Surrogate-model predictions

[ML-estimated r²SCAN+rVV10] Ta2GaC(0001) on TlInTe2(110) (remark: this method failed a lab check: work of separation): ideal work of separation = 2.49 J/m²
[ML-estimated r²SCAN+rVV10] Cu3Al(100) on Pt2Si(112): ideal work of separation = 3.06 J/m²
[ML-estimated r²SCAN+rVV10] V3Sb(110) on MgTe2(110) (remark: this method failed a lab check: work of separation): ideal work of separation = 3.53 J/m²
[ML-estimated r²SCAN+rVV10] Pd3P2S8(0001) on Er2O2Se(0001): ideal work of separation = 0.24 J/m²